Estimated by a model fitted to DFT

{"compound": "Mo₃Te₄(01-12) (R-3) grown on ZrS₃(001) (P2₁/m)", "method": "ML-predicted r2SCAN+rVV10", "remark": "this method failed a lab check: work of separation", "work of interfacial separation [J/m2]": 0.18}
{"compound": "Pm-3m Ti3AlC(110) on P4/mbm V3B2(201)", "method": "ML-predicted r2SCAN+rVV10", "work of interfacial separation [J/m2]": 4.84}
{"compound": "Al(110) (Fm-3m) grown on YPt₃(100) (Pm-3m)", "method": "ML-predicted r2SCAN+rVV10", "work of interfacial separation [J/m2]": 4.6}
{"compound": "P63/mmc TaS2(0001) on Cmce Bi2TeO6(010)", "method": "ML-predicted r2SCAN+rVV10", "remark": "this method failed a lab check: work of separation", "work of interfacial separation [J/m2]": 0.35}
{"compound": "TbHg(100) (Pm-3m) grown on CsH(110) (Fm-3m)", "method": "ML-predicted r2SCAN+rVV10", "remark": "this method failed a lab check: work of separation", "work of interfacial separation [J/m2]": 0.9}
{"compound": "Pt₂Ge₃(100) (Pnma) grown on IrGe₄(0001) (P3₁21)", "method": "ML-predicted r2SCAN+rVV10", "work of interfacial separation [J/m2]": 2.52}
{"compound": "BiNbO₄(010) (Pnna) grown on Er₂O₂Se(01-11) (P-3m1)", "method": "ML-predicted r2SCAN+rVV10", "work of interfacial separation [J/m2]": 0.43}
{"compound": "Ba₂ZnSb₂(011) (Ibam) grown on LaAlO₃(10-14) (R-3c)", "method": "ML-predicted r2SCAN+rVV10", "work of interfacial separation [J/m2]": 1.09}
{"compound": "Sc₃InN(100) (Pm-3m) grown on Nb₃Si(100) (P4₂/n)", "method": "ML-predicted r2SCAN+rVV10", "work of interfacial separation [J/m2]": 2.94}
{"compound": "TiIr₃(110) (Pm-3m) grown on CaZrO₃(100) (Pnma)", "method": "ML-predicted r2SCAN+rVV10", "remark": "this method failed a lab check: work of separation", "work of interfacial separation [J/m2]": 2.6}
{"compound": "NbIr(101) (P4/mmm) grown on PtGe(011) (Pnma)", "method": "ML-predicted r2SCAN+rVV10", "work of interfacial separation [J/m2]": 2.94}
{"compound": "Cu₂MgSiSe₄(110) (Pmn2₁) grown on MgSiN₂(100) (Pna2₁)", "method": "ML-predicted r2SCAN+rVV10", "work of interfacial separation [J/m2]": 0.88}
{"compound": "I4/mcm W2B(001) on Fm-3m Au(111)", "method": "ML-predicted r2SCAN+rVV10", "work of interfacial separation [J/m2]": 3.9}
{"compound": "PdGa(100) (P2₁3) grown on CaIn₂P₂(0001) (P6₃/mmc)", "method": "ML-predicted r2SCAN+rVV10", "remark": "this method failed a lab check: work of separation", "work of interfacial separation [J/m2]": 1.99}
{"compound": "Pna21 CdP2(100) on I41/a SrMoO4(001)", "method": "ML-predicted r2SCAN+rVV10", "work of interfacial separation [J/m2]": 0.59}
{"compound": "AlInAs₂(001) (P-4m2) [zincblende (100)] grown on InGaP₂(100) (P-4m2) [zincblende (110)]", "method": "ML-predicted r2SCAN+rVV10", "work of interfacial separation [J/m2]": 0.91}